Estimates from a network trained on simulations for known or invented materials (not calculations):

ML-r2SCAN meta-GGA gives a-Si<sub>0.53</sub>Ta<sub>0.32</sub>Y<sub>0.1</sub>Ti<sub>0.05</sub>O<sub>2.11</sub> (remark: a learned potential made the glass) a formation energy of -3.02 eV/atom.
ML-r2SCAN+D3 predicts that a-Se<sub>0.37</sub>Ge<sub>0.36</sub>As<sub>0.27</sub> (remark: a learned potential made the glass) has a formation energy of -0.04 eV/atom.
ML-r2SCAN+rVV10 gives MnBi<sub>2</sub>O<sub>4</sub> (No. 166) (remark: without LO-TO splitting) a highest zone-center phonon frequency of 607 cm⁻¹.
ML-r2SCAN+rVV10 predicts that Ba<sub>6</sub>Ge<sub>2</sub>Te<sub>9</sub>Au<sub>4</sub> (No. 2) has a predicted band gap of 0.88 eV.
ML-r2SCAN with hybrid band edges gives amorphous Zr0.6Sn0.4O2 on SiGe (remark: a learned potential made the glass; this method failed a lab check) an electron barrier of 0.55 eV.
ML-r2SCAN+rVV10 with HSE06 band edges predicts that ML arsenene/HfTe<sub>2</sub> (remark: this method failed a lab check) has an electron barrier of 1.27 eV.
ML-r2SCAN with HSE06 band edges predicts that the ErBi/AlGaN<sub>2</sub>(10-10) metal-semiconductor junction (remark: this method failed a lab check; 4f levels left out) has an electron barrier of 1.59 eV.
ML-r2SCAN+U and PBEsol+U predicts that Cu<sub>2</sub>CoO<sub>2</sub> (No. 15) has a static dielectric constant of 10.9.
ML-DD-RSH-CAM gives a vacant N site (Va<sub>N</sub>) in Ca<sub>2</sub>LaVN<sub>4</sub> (No. 31) (remark: further charges may be stable) a transition level above valence band (+1/0) of 2.53 eV.
ML-r2SCAN with hybrid band edges predicts that 4H-SiC covered by Si<sub>0.6</sub>Ba<sub>0.4</sub>O<sub>1.6</sub> (remark: a learned potential made the glass; this method failed a lab check) has an electron barrier of 1.75 eV.
ML-r2SCAN meta-GGA predicts that a largely disordered Au<sub>3</sub>Cr electrode on HfO<sub>2</sub> (remark: a learned potential made the glass) has a unrelaxed work of separation of 1.44 J/m².
ML-r2SCAN meta-GGA predicts that an Os<sub>3</sub>Mo electrode on Al<sub>2</sub>O<sub>3</sub> (remark: a learned potential made the glass; this method failed a lab check) has an effective work function of 4.45 eV.
ML-HSE06 + SOC gives In0.3125Al0.6875As0.5P0.5/Si on Zn0.1875Mg0.8125S(001) (remark: this method failed a lab check) an electron barrier from the first layer into the second of -0.44 eV.
ML-r2SCAN+U predicts that ZnCoGe2O6 (P-1) has a bulk modulus of 123 GPa.
ML-r2SCAN+rVV10 with HSE06 band edges predicts that ML phosphorene/TiSe<sub>2</sub> (remark: this method failed a lab check) has an electron barrier of 1.27 eV.
ML-r2SCAN meta-GGA gives La2Sr2Ge (C2/m) a predicted band gap of 0.00 eV.
ML-r2SCAN meta-GGA predicts that ScSn2 on BAs(110) has an interface energy of 0.40 J/m².
ML-r2SCAN meta-GGA predicts that the (121) surface of Hf2Se (Pnnm) has a surface energy of 1.44 J/m².
ML-r2SCAN+rVV10 with HSE06 band edges predicts that La(111) on La-ended La2SiO5(010) (X1 oxyorthosilicate structure) has an electron barrier of 1.35 eV.
ML-r2SCAN+U+rVV10 gives Rb<sub>2</sub>NaNpBr<sub>6</sub> (No. 14) a formation energy of -1.97 eV per atom.
ML-r2SCAN+rVV10 gives K<sub>2</sub>In<sub>2</sub>NpS<sub>6</sub> (No. 12) a hole mass of 6.5 m_e.
ML-r2SCAN meta-GGA gives CaAl2HfO6 (C2/c) a bulk modulus of 123 GPa.
ML-r2SCAN+rVV10 gives a-Sn<sub>0.51</sub>Al<sub>0.34</sub>In<sub>0.1</sub>Ge<sub>0.05</sub>O<sub>1.78</sub> (remark: a learned potential made the glass) a Young's modulus of 138 GPa.
ML-r2SCAN meta-GGA gives HfTi<sub>2</sub>InCuO<sub>8</sub> (No. 2) a mean electron effective mass of 3.7 electron masses.
ML-r2SCAN+rVV10 gives In<sub>4</sub>SnTe<sub>4</sub> (No. 217) (remark: without LO-TO splitting) a highest zone-center phonon frequency of 182 cm⁻¹.
ML-r2SCAN+rVV10 predicts that C7H6Br2N2Se (P-1) has a mean electron effective mass of 3.5 electron masses.
ML-r2SCAN+rVV10 with HSE06 band edges predicts that a trigonal CaI<sub>2</sub>(0001)/tetragonal CuGaSe<sub>2</sub>(101) heterostructure has a valence offset (film less substrate) of -1.41 eV.
ML-r2SCAN meta-GGA predicts that Ca<sub>2</sub>BiNbO<sub>6</sub> (No. 38) has an electronic permittivity of 4.04.
ML-HSE06 + SOC predicts that a Zn<sub>x</sub>Cd<sub>1−x</sub>Te (x = 0.25)/MgTe heterostructure grown on CdSe<sub>0.0625</sub>Te<sub>0.9375</sub>(001) (remark: this method failed a lab check) has a hole barrier from the first layer into the second of 0.72 eV.
ML-r2SCAN+rVV10 predicts that AgGeInTe<sub>3</sub> (No. 9) (temperature: 300) has a mean lattice thermal conductivity with one isotope of each element at 300 K by the Boltzmann equation in r2SCAN of 0.71 W/(m K).
ML-r2SCAN meta-GGA gives SrNd<sub>2</sub>Ga<sub>2</sub>O<sub>7</sub> (No. 14) a shear modulus of 56 GPa.
an ML model of a dielectric-dependent hybrid + SOC gives CaSnO3/K0.5Ag0.5NbO3 on K0.5Ag0.5NbO3(001) (remark: this method failed a lab check) an electron barrier from the first layer into the second of -1.14 eV.